Values estimated by a neural network

ML-r2SCAN+rVV10 predicts that Ba6Ge3Se8S4 (#2) has a mh of 2.12 m_e.
ML-DFT (r2SCAN) predicts that FrIrF5 (#15) has a mh of 8.7 m_e.
ML-r2SCAN+U gives ordered Sr0.6Ca0.4SnF4 (#162) a mh of 2.88 m_e.
ML-r2SCAN+rVV10 predicts that Y2Br2ClF3 (#1) has a mh of 2.17 m_e.
ML-r2SCAN+rVV10 gives Cs4GeTe6 (P21/c) a mh of 3.06 m_e.
ML-r2SCAN+rVV10 predicts that ordered Cs0.625Rb0.375Br (#166) has a mh of 3.4 m_e.
ML-DFT (r2SCAN) predicts that ordered Ca4Zr0.5Ti0.5Ge3O12 (#72) has a mh of 2.52 m_e.
ML-DFT (r2SCAN) predicts that FeAl2Si2O8 (#165) has a mh of 35 m_e.
ML-r2SCAN+rVV10 gives strontium hydride chloride (#129) a mh of 1.51 m_e.
ML-DFT (r2SCAN) gives Ca2PdF6 (#64) a mh of 16.3 m_e.
ML-DFT (r2SCAN) gives LiMgAlP2 (#33) a mh of 0.82 m_e.
ML-r2SCAN+rVV10 gives Si7Ge2C9 (R32) a mh of 0.93 m_e.
ML-r2SCAN+rVV10 predicts that Rb2RuF6 (Fm-3m) has a mh of 29.6 m_e.
ML-r2SCAN+U gives Cr2AlO4 (Imma) a mh of 3.15 m_e.
ML-r2SCAN+rVV10 predicts that AgFeCl6 (C2/m) has a mh of 1.90 m_e.
ML-DFT (r2SCAN) predicts that Li2UW2O10 (P-1) has a mh of 4.9 m_e.